Calculated results with some random noise added

Compound & Case & Functional & Result \\
\hline
monoclinic HfO2 & Sc_Hf-Ta_Hf complex & approximate HSE06 & energy lowering upon pairing, Sc_Hf(-1) + Ta_Hf(+1) → Sc_Hf–Ta_Hf(0) 0.6 eV \\
wurtzite GaN & nearest-neighbor pair of a H atom at an interstitial site and a vacant N site & approximate HSE06 & complex binding energy for total charge 0 1.93 eV \\